Estimates for ideal, clean interfaces

{"compound": "C15 LuIr₂ (111) on a zircon-type NbBO₄ (110) substrate", "method": "ML-predicted r2SCAN+rVV10", "remark": "this method failed a lab check: work of separation", "work of separation W_sep [J m⁻²]": 2.87}
{"compound": "hexagonal TiB₂ (0001) on a 1T-PtTe₂ (0001) substrate", "method": "ML-predicted r2SCAN+rVV10", "work of separation W_sep [J m⁻²]": 2.6}
{"compound": "Ba (110) deposited on TaN-terminated TaN (112̄1) (ε-TaN structure)", "method": "ML-predicted r2SCAN+rVV10", "remark": "this method has passed no lab check, and failed one on pairs that react", "work of separation W_sep [J m⁻²]": 1.98}
{"compound": "Ce (111) deposited on MoB₂ (011̄2) (rhombohedral MoB₂ structure)", "method": "ML-predicted r2SCAN+rVV10", "remark": "this method has passed no lab check, and failed one on pairs that react", "work of separation W_sep [J m⁻²]": 3.66}
{"compound": "cubic V₃Sb (100) on a rock-salt TbN (100) substrate", "method": "ML-predicted r2SCAN+rVV10", "remark": "this method failed a lab check: work of separation", "work of separation W_sep [J m⁻²]": 2.92}
{"compound": "Cmcm V2B3(010) on F-43m SiC(100)", "method": "ML-predicted r2SCAN+rVV10", "remark": "this method failed a lab check: work of separation", "work of separation W_sep [J m⁻²]": 5.8}
{"compound": "orthorhombic ZnSiN₂ (100) on a trigonal MgAl₂C₂ (101̄1) substrate", "method": "ML-predicted r2SCAN+rVV10", "work of separation W_sep [J m⁻²]": 1.46}
{"compound": "β′-NbRu (101) on an orthorhombic LiC (011) substrate", "method": "ML-predicted r2SCAN+rVV10", "remark": "this method failed a lab check: work of separation", "work of separation W_sep [J m⁻²]": 2.09}
{"compound": "C15 LuIr₂ (100) on a hexagonal Ti₅Si₃ (101̄0) substrate", "method": "ML-predicted r2SCAN+rVV10", "work of separation W_sep [J m⁻²]": 4.53}
{"compound": "Heusler Co₂MnGe (110) on an orthorhombic FeSe₂ (101) substrate", "method": "ML-predicted r2SCAN+rVV10", "remark": "this method failed a lab check: work of separation", "work of separation W_sep [J m⁻²]": 2.03}
{"compound": "tetragonal Hf₃Ge (100) on an orthorhombic Pd₇Se₄ (100) substrate", "method": "ML-predicted r2SCAN+rVV10", "work of separation W_sep [J m⁻²]": 4.3}
{"compound": "monoclinic ScTaO₄ (010) on a β-PbF₂ (111) substrate", "method": "ML-predicted r2SCAN+rVV10", "work of separation W_sep [J m⁻²]": 0.93}